Estimates, from a fitted model

Slide 4: Li₀.₉₂Ga₂CuAg₀.₀₈Se₄ at a glance
ML-estimated band-gap energy: 2.6 eV

Slide 4: Pd₀.₀₈Pt₀.₉₂Sn at a glance
ML-estimated formation enthalpy: -0.65 eV/atom

Slide 4: NdB₂Fe₂C (I4/mmm) at a glance
ML-estimated shear modulus: 98 GPa

Slide 4: KAgS at a glance
ML-estimated formation enthalpy: -0.68 eV/atom